ML-r2SCAN+rVV10 gives the tetragonal ZrSiO4 (100)/trigonal Hf2N2S (0001) interface an interfacial dipole of 0.0 eV.

ML-r2SCAN+rVV10 predicts that Cs12K3Na3Ga2Sb8 (P1) has a gap to the next-higher conduction band of 0.2 eV.

ML-r2SCAN+rVV10 gives GdSeBr (Pmmn) a splitting between the top valence band and the next same-spin band of 0.04 eV.

ML-DFT (r2SCAN) predicts that Gd2CoSn4 (Amm2) has a K of 71 GPa.